Calculated results with some random noise added

[approximate HSE06] silicon, substitutional N on the Si sublattice paired with a Zn atom occupying a Si site: binding energy (attraction positive) for N_Si(+1) + Zn_Si(-1) → N_Si–Zn_Si(0) = 1.92 eV
[approximate HSE06] α-Al2O3, one Y atom in place of a host Al atom adjacent to a vacancy left by a missing O atom: energy released by the reaction Y_Al(0) + v_O(+1) → Y_Al–v_O(+1) = 1.23 eV